One useful number: Th5Al3 has an ML-estimated enthalpy of formation of -0.34 eV/atom.